Machine-learning estimates, not calculations

hexagonal La2O3 (P-3m1), As_O-Y_La complex / ML-predicted HSE06 / binding energy (attraction positive) for As_O(-1) + Y_La(0) → As_O–Y_La(-1) 0.36 eV
sinoite (Si2N2O), copper interstitial paired with a hydrogen atom at an interstitial site / surrogate HSE06 / binding energy (positive if they attract) (Cu_i(+1) + H_i(+1) → Cu_i–H_i(+2)) -0.59 eV
wurtzite ZnO (P63mc), first-neighbour pair formed by the Ga_Zn substitutional defect and the Li interstitial / estimated HSE06 / binding energy (attraction positive) for Ga_Zn(+1) + Li_i(+1) → Ga_Zn–Li_i(+2) -0.56 eV
rutile (TiO2), 1NN complex of Sc at a site normally held by Ti with Al occupying one Ti site / ML-HSE06 / binding energy for Al_Ti(+1) + Sc_Ti(-1) → Al_Ti–Sc_Ti(0) 0.52 eV
CuAu-I ordered InGaAs2, La_Ga-Sr_Ga complex, an ordered alloy / estimated HSE06 / binding energy of the pair in charge state -1 -0.08 eV
β-Ga2O3, interstitial Na next to interstitial Na / surrogate HSE06 / fixed-charge binding energy for Na_i(+1) + Na_i(+1) → Na_i–Na_i(+2) -0.21 eV
3C-SiC, Cl on C's site next to interstitial H / ML-estimated HSE06 / binding energy for all-neutral constituents 2.45 eV
diamond-cubic Ge, H interstitial paired with the Ba-on-Ge substitution at nearest-neighbour distance / estimated HSE06 / binding energy (positive if they attract) (Fermi level at mid-gap) 1.24 eV
cubic BAs, Br substituting for As next to substitutional Si on the B site / ML-HSE06 / binding energy (positive if they attract) (Br_As(0) + Si_B(+1) + e⁻ → Br_As–Si_B(0)) 0.54 eV
α-Al2O3, carbon replacing an oxygen atom paired with an extra, interstitial oxygen atom / ML-predicted HSE06 / stabilization energy of the pair in C_O(+4) + O_i(0) → C_O–O_i(+4) 3.9 eV
monoclinic HfO2, interstitial Fe with one Cu atom in an interstitial position as its nearest neighbour / ML-predicted HSE06 / pair binding energy at total charge -3 0.4 eV
wurtzite GaN, Cu_Ga substitution paired with the gallium vacancy / ML-HSE06 / binding energy (positive if they attract) (Cu_Ga(-2) + v_Ga(-2) → Cu_Ga–v_Ga(-4)) -1.15 eV
HfZrO4 (Pc), substitutional Si on the O site paired with N substituting for O at nearest-neighbour distance, an ordered alloy / ML-predicted HSE06 / stabilization energy of the pair in N_O(-1) + Si_O(+6) → N_O–Si_O(+5) 2.63 eV
MgO (Fm-3m), C replacing an O atom paired with Na replacing a Mg atom / ML-HSE06 / binding energy (positive if they attract) (C_O(+6) + Na_Mg(-1) → C_O–Na_Mg(+5)) 3.12 eV
zircon-type HfSiO4, Te in place of one O atom paired with a vacancy on the O site / surrogate HSE06 / binding energy associated with Te_O(0) + v_O(-2) → Te_O–v_O(-2) 1.96 eV
bixbyite Sc2O3, N at a site normally held by O and Na on the Sc sublattice on neighbouring sites / ML-predicted HSE06 / binding energy of the +4 complex 1.89 eV
bixbyite In2O3, Al on In's site next to Be on In's site / estimated HSE06 / binding energy of the neutral pair 0.15 eV
zinc-blende GaP (F-43m), complex of In on the Ga site and an extra, interstitial Li atom / ML-predicted HSE06 / binding energy (positive if they attract) (In_Ga(0) + Li_i(+1) → In_Ga–Li_i(+1)) 0.06 eV
rutile GeO2, In substituting for Ge next to a Ni atom at an interstitial site / surrogate HSE06 / complex binding energy for total charge -1 0.27 eV
zinc-blende SiGe, Bi_Ge-I_Si complex, an ordered alloy / surrogate HSE06 / binding energy with the Fermi level at the conduction band's bottom 0.81 eV
diamond, Cl_C substitutional defect with Ti on the C sublattice as its nearest neighbour / ML-HSE06 / neutral complex dissociation energy 2.17 eV
α-quartz SiO2, Cu_Si-Cu_Si complex / ML-estimated HSE06 / pair binding energy (Cu_Si(0) + Cu_Si(0) → Cu_Si–Cu_Si(0)) 1.66 eV
InGaZnO4 (P2/m), Li atom occupying an In site next to Ti replacing a Zn atom, an ordered alloy / estimated HSE06 / binding energy of the pair in charge state +1 0.83 eV
tetragonal SnO, complex of a Be_i interstitial and interstitial C / surrogate HSE06 / binding energy of the pair in charge state +1 0.86 eV